Surrogate-model predictions

{"compound": "L12 ThRh₃ (111) on rhombohedral MgTiO₃ (0001)", "method": "ML-estimated r²SCAN+rVV10", "remark": "this method failed a lab check: work of separation", "interfacial work of separation [J m-2]": 1.55}
{"compound": "hexagonal ScTe (101̄0) on InSe (0001) [P6₃/mmc]", "method": "ML-estimated r²SCAN+rVV10", "remark": "this method failed a lab check: work of separation", "interfacial work of separation [J m-2]": 0.16}
{"compound": "P-3m1 Cs2PtC2(11-20) on F-43m BN(100)", "method": "ML-estimated r²SCAN+rVV10", "interfacial work of separation [J m-2]": 1.28}
{"compound": "P-6m2 NbN(10-10) on Fm-3m SnTe(100)", "method": "ML-estimated r²SCAN+rVV10", "remark": "this method failed a lab check: work of separation", "interfacial work of separation [J m-2]": 0.55}
{"compound": "Pnma GeS(100) on I4/mmm RbAgO(110)", "method": "ML-estimated r²SCAN+rVV10", "interfacial work of separation [J m-2]": 0.39}
{"compound": "tetragonal CuAu (101) on rock-salt MgO (100)", "method": "ML-estimated r²SCAN+rVV10", "remark": "this method failed a lab check: work of separation", "interfacial work of separation [J m-2]": 0.82}
{"compound": "stannite Cu₂CdGeTe₄ (001) on tetragonal ZnSnAs₂ (100)", "method": "ML-estimated r²SCAN+rVV10", "interfacial work of separation [J m-2]": 1.24}
{"compound": "P-6m2 LiPd(10-10) on P42/mnm GeO2(100)", "method": "ML-estimated r²SCAN+rVV10", "remark": "this method failed a lab check: work of separation", "interfacial work of separation [J m-2]": 1.16}
{"compound": "P6/mmm ScB2(0001) on Pnma MoO3(100)", "method": "ML-estimated r²SCAN+rVV10", "remark": "this method failed a lab check: work of separation", "interfacial work of separation [J m-2]": 5.11}
{"compound": "hexagonal Cd (101̄1) on rhombohedral Zr₃O (101̄1)", "method": "ML-estimated r²SCAN+rVV10", "interfacial work of separation [J m-2]": 2.46}
{"compound": "rhombohedral As (0001) on orthorhombic Bi₂O₂S (011)", "method": "ML-estimated r²SCAN+rVV10", "remark": "this method failed a lab check: work of separation", "interfacial work of separation [J m-2]": 0.35}
{"compound": "B2 YAg (110) on cubic Ni₃Ge (100)", "method": "ML-estimated r²SCAN+rVV10", "interfacial work of separation [J m-2]": 3.87}